Machine-learning estimates for known or invented materials:

We ran ML-DFT-r2SCAN on Ba5Ag2Bi (I4/mcm) and found that its plasma energy in r2SCAN is 1.50 eV.
When the (021) KZnSbS3 surface (C2/c) (from the bulk band edges) is calculated with ML-DFT-HSE06, the ionization energy is 5.25 eV.
We ran ML-DFT-r2SCAN on MgHf5 (I4/m) and found that its plasma frequency is 2.76 eV.
When Zn4TeO7 (F-43m) is calculated with ML-DFT-HSE06, the predicted band gap is 2.08 eV.
When a neutral S monovacancy in BaSrY2S5 (Pnma) (S-rich limit) is calculated with ML-r²SCAN+rVV10, the defect formation energy is 4.56 eV.
We ran ML-RPBE on the (0001) Tm8C3S6 surface (P-31m) and found that its adsorption energy of H by RPBE is -0.11 eV.
When antisite Al on the Ag sublattice in AgAl5Se8 (P-42m) is calculated with ML-DFT-HSE06 (remark: further charges may be stable), the transition level above valence band (+1/0) is 1.84 eV.
When a crystalline Ni3Pt gate on Al2O3 is calculated with ML-DFT-r2SCAN (remark: a learned potential made the glass), the unrelaxed work of separation is 1.29 J/m².
We ran ML-DFT-r2SCAN on a single indium impurity atom in zirconium (P6_3/mmc) and found that its heat of solution from its element is -0.91 eV.
We ran ML-r²SCAN+rVV10 with HSE06 band edges on ML ZrNCl/CuZn(110) (remark: this method failed a lab check) and found that its electron barrier is 0.26 eV.
When SrFe2(P2S7)2 (P-1) is calculated with ML-r²SCAN+U and HSE06, the static permittivity is 10.0.
We ran ML-r²SCAN+rVV10 on rhombohedral RbTbS2(10-14) covered by TiO2(101) (I4_1/amd) (remark: this method failed a lab check) and found that its work of separation is 0.71 J/m².
When RbH3P2O6 (P-1) is calculated with ML-DFT-r2SCAN, the electronic permittivity is 2.33.
We ran ML-r²SCAN+rVV10 on two-layer TaCo2S3 (remark: this method failed a lab check) and found that its work of separation is 0.337 J/m².
When CaMn3Te4O12 (I-4m2) is calculated with ML-r²SCAN+U, the energy of formation is -1.68 eV/atom.
We ran ML-DFT-r2SCAN on a single tantalum impurity atom in niobium (P6/mmm) and found that its heat of solution from its element is 0.00 eV.
When a Ni(001)/Mo2N(001) (anti-anatase structure) stack is calculated with ML-r²SCAN+rVV10 (remark: this method failed a lab check), the work of separation is 3.95 J/m².
When SrCu4Ga6 (P1) is calculated with ML-DFT-r2SCAN, the phonon-limited resistivity at 300 K is 21.3 μΩ cm.
We ran ML-DFT-r2SCAN on a neutral As monovacancy in Ba2Cr3As2S2 (P31m) (As-rich limit) and found that its defect formation energy is 2.82 eV.
We ran ML-DFT-r2SCAN on a-B–Si–Ti–O (20.2 at.% B, 11.7 at.% Si, 4.8 at.% Ti and 63.3 at.% O) (remark: a learned potential made the glass) and found that its static dielectric constant is 4.52.
When RbHfSiAgS5 (Cc) is calculated with ML-r²SCAN+rVV10, the predicted band gap is 1.62 eV.
When La5Gd3Y6Ge2O26 (I-43m) is calculated with ML-r²SCAN and HSE06, the static permittivity is 20.3.
We ran ML-r²SCAN+rVV10 on amorphous Y74Bi26 oxide (remark: a learned potential made the glass) and found that its Young's modulus is 85 GPa.
When ML HfS2/Ta(110) is calculated with ML-r²SCAN+rVV10 with HSE06 band edges (remark: this method failed a lab check), the electron barrier is 0.50 eV.